NdMoO4Cl (Pbam), (010) surface / ML-r²SCAN / surface energy γ 0.35 J/m^2
C3 Ce2 O10(110) (P2_12_12_1, no. 19) / ML-r2SCAN+rVV10 / surface energy γ 0.68 J/m^2
Ag2 Au14 Lu3 Sc21(211) (I4/mmm, no. 139) / ML-r²SCAN / surface energy γ 1.37 J/m^2
Rh2 Sc1 Sn1(110) (Fm-3m, no. 225) / ML-r²SCAN / surface energy γ 1.26 J/m^2
Ba3O4 (Pbam), (120) surface / ML-r²SCAN / surface energy γ 0.52 J/m^2
V3Ga (vanadium-gallium) (Pm-3m, no. 221), (100) facet / ML-r²SCAN / surface energy γ 2.30 J/m^2
ordered ZnTe0.5Se0.5(11-20) (R3m, no. 160) / ML-r2SCAN+rVV10 / surface energy γ 0.43 J/m^2
ordered ZnSe0.8S0.2(010) (Imm2, no. 44) / ML-r2SCAN+rVV10 / surface energy γ 0.54 J/m^2
Co1 Fe1 Hf1 Sc1(100) (F-43m, no. 216) / ML-r²SCAN / surface energy γ 2.29 J/m^2
Au2 Ge1 P4 Sr1(001) (I222, no. 23) / ML-r2SCAN+rVV10 / surface energy γ 0.66 J/m^2
Be1 S4 Y5(110) (I4/m, no. 87) / ML-r²SCAN / surface energy γ 0.93 J/m^2
Be1 Cu1 Si1(11-24) (P6_3/mmc, no. 194) / ML-r²SCAN / surface energy γ 0.67 J/m^2